These notes report only estimates from a machine-learned model of what the named methods would give, not calculations or measurements. Some random noise has been added.

[ML-estimated r2SCAN] The dopant segregation energy for Se at a site normally held by Si at an interface site in the W/SiGe(110) stack (remark: an idealized interface) is about -1.9 eV.
Our ML-estimated r2SCAN estimate of the dopant segregation energy for one H atom in an interstitial position at the interface of Er on Si(110) (remark: an idealized interface) is -2.6 eV.
The ML-estimated r2SCAN number for the best-site segregation energy (interface minus semiconductor interior) of interstitial Cr at the interface that Si(001) forms with Li (remark: an idealized interface) is about -1.2 eV.
Property: segregation energy (minimum dopant energy over interface sites minus its energy within the semiconductor); system: an interface between PdSn (relaxed from COD 9008938) and Si(111) containing a single Ni interstitial (remark: an idealized interface); ML-estimated r2SCAN value: about -1.3 eV.
In the case of YCu5 on Si(110) with N on the Si sublattice at the interface (remark: an idealized interface), the minimum segregation energy (interface minus semiconductor interior, at the most favourable site) from ML-estimated r2SCAN is -3.4 eV.
If you need the segregation energy (best interface site versus semiconductor bulk, negative values favour pile-up) for the Na/Si(001) heterointerface hosting the Sc interstitial (remark: an idealized interface), ML-estimated r2SCAN gives -2.0 eV.
According to ML-estimated r2SCAN, the segregation energy (negative when the best interface site is more stable than a site inside the semiconductor) for the Be_Si substitutional defect at the interface that Si(110) forms with Mo2C (remark: an idealized interface) equals about -2.1 eV.
The ML-estimated r2SCAN data give the segregation energy (energy change on moving the dopant from inside the semiconductor to its most stable interface site) for the NiGa/Si(001) heterointerface hosting P on a host lattice site (remark: an idealized interface) as -0.9 eV.
